{"formula": "HfSe", "sg": "Pnma", "xc": "ML-r2SCAN meta-GGA", "reflectivity at 450 nm [%]": 41}
{"formula": "BaPoO3", "sg": "R-3m, no. 166", "xc": "ML-r2SCAN meta-GGA", "K/μ": 2.4}
{"formula": "Ca14SmSc7Mo8O45", "sg": "C2/m, no. 12", "xc": "ML-r2SCAN+U", "elastic tensor component C11 [GPa]": 286}
{"formula": "Sn3AsIr4Rh8", "sg": "Pmmn, no. 59", "xc": "ML-r2SCAN meta-GGA", "imaginary part of the dielectric constant due to interband transitions at 5 eV": 8.2}
{"formula": "Na3Tl4InBr8", "sg": "R-3m", "xc": "ML-r2SCAN+rVV10", "ab-plane hole mass [mₑ]": 0.5}
{"formula": "Zr3TaTiB6", "sg": "R3m", "xc": "ML-r2SCAN meta-GGA", "reflectivity at 650 nm [%]": 49}
{"formula": "BaKAs3", "sg": "Fmmm", "xc": "ML-HSE06 hybrid DFT", "predicted Eg^SOC [eV]": 0.8}
{"formula": "Sc3N", "sg": "P6_322, no. 182", "xc": "ML-r2SCAN meta-GGA", "imaginary part of the dielectric constant due to interband transitions at 1 eV": 23}
{"formula": "Mg3Au2Zn4", "sg": "C2/m, no. 12", "xc": "ML-r2SCAN meta-GGA", "reflectivity at 633 nm [%]": 74}
{"formula": "Sc6SnSb2Se3", "sg": "C2/m", "xc": "ML-r2SCAN meta-GGA", "reflectivity at 633 nm [%]": 40}
{"formula": "K5ErMo4O16", "sg": "C2/c, no. 15", "xc": "ML-r2SCAN with spin–orbit coupling", "spin-splitting parameter α of the conduction band [eV Å]": 0.000}
{"formula": "TlScW2O8", "sg": "P-3m1", "xc": "ML-r2SCAN+rVV10", "universal elastic anisotropy (AU)": 1.9}
{"formula": "CsSn2Se", "sg": "R-3m", "xc": "ML-r2SCAN+rVV10", "density of states at the Fermi energy [per eV per atom]": 0.25}
{"formula": "ThNi2Sn2", "sg": "I4/mmm, no. 139", "xc": "ML-r2SCAN meta-GGA", "density of states at the Fermi energy [per eV per atom]": 0.53}
{"formula": "FrYZnTe3", "sg": "Cmcm, no. 63", "case": "300 K", "xc": "ML-r2SCAN meta-GGA", "anharmonic phonon linewidth as a percentage of phonon frequency (weighted by heat capacity)": 2.3}
{"formula": "Ta2MoCo", "sg": "Fm-3m, no. 225", "xc": "ML-r2SCAN meta-GGA", "reflectivity at 633 nm [%]": 57}
{"formula": "Ba8AuSn2", "sg": "C2/m, no. 12", "xc": "ML-r2SCAN meta-GGA", "cohesive energy [eV per atom]": 2.9}
{"formula": "zinc diphosphide", "sg": "P2_1/c, no. 14", "case": "Ti_{P}", "xc": "ML-HSE06 hybrid DFT", "remark": "further charges may be stable", "donor ionization energy (+1/0) [eV]": 1.1}
{"formula": "Ti3TcIn2", "sg": "Cmmm, no. 65", "xc": "ML-r2SCAN meta-GGA", "elastic tensor component C66 [GPa]": 45}
{"formula": "InMo2O7F", "sg": "P-43m, no. 215", "xc": "ML-r2SCAN meta-GGA", "predicted minimum direct band gap with spin-orbit coupling [eV]": 3.8}
{"formula": "ScAu4Ga2", "sg": "Cmmm", "xc": "ML-r2SCAN meta-GGA", "width of the hyperbolic region [eV]": 0.00}
{"formula": "Cu2Sn8IrRh", "sg": "P2/c, no. 13", "xc": "ML-r2SCAN meta-GGA", "reflectivity at 450 nm [%]": 60}
{"formula": "LiRuMg2", "sg": "Fm-3m, no. 225", "xc": "ML-r2SCAN meta-GGA", "average sound velocity [km s⁻¹]": 3.2}
{"formula": "Y2NbIr4Si3", "sg": "P-4m2, no. 115", "xc": "ML-r2SCAN meta-GGA", "imaginary part of the dielectric constant due to interband transitions at 1.25 eV": 20}